Surrogate-model predictions for real and hypothetical materials:

We ran ML-r²SCAN+rVV10 on Fm-3m CaSe(100) on P63/mmc MoS2(0001) (remark: this method failed a lab check) and found that its work of separation W_sep is 0.3 J/m².
When I4/m Ga2Te5(121) on C2/c BiVO4(010) is calculated with ML-r²SCAN+rVV10 (remark: this method failed a lab check), the work of separation W_sep is 0.5 J/m².
When a hexagonal ZnO(10-10)/monoclinic Bi2O3(010) stack is calculated with ML-r²SCAN+rVV10 (remark: this method failed a lab check), the work of separation W_sep is 0.9 J/m².
When a monoclinic Ni3Sn4(100)/cubic C(111) stack, lattice match 3 is calculated with ML-r²SCAN+rVV10 (remark: this method failed a lab check), the work of separation W_sep is 4.1 J/m².